Machine-learning estimates, not calculations

quartz (SiO2) (P3221), first-neighbour pair formed by F at a site normally held by O and the Cr_i defect
functional: ML-predicted HSE06
reaction energy gain for F_O(0) + Cr_i(0) → F_O–Cr_i(0): 2.1 eV

diamond-cubic Ge (Fd-3m), nearest-neighbor pair of a Cl atom at an interstitial site and a Sb_Ge substitution
functional: estimated HSE06
charge-conserving binding energy for Sb_Ge(+1) + Cl_i(+1) → Sb_Ge–Cl_i(+2): -0.3 eV